Machine-learning estimates, not calculations

At the ML-estimated HSE06 level, Hf on Si's site next to a vacancy of N in β-Si3N4 (remark: shallow levels aren't counted) shows a -2/-3 level relative to the VBM of 5.2 eV.
According to ML-predicted HSE06, a single F atom replacing C with the Bi-on-Si substitution as its nearest neighbour in 4H-SiC (remark: shallow levels aren't counted) has a +2/0 charge-state transition energy above the VBM of 1.84 eV.